At the ML-r²SCAN+rVV10 level, Sn2Cd3Rb3GeP6 [P1] shows an effective hole mass of 1.5 m_0.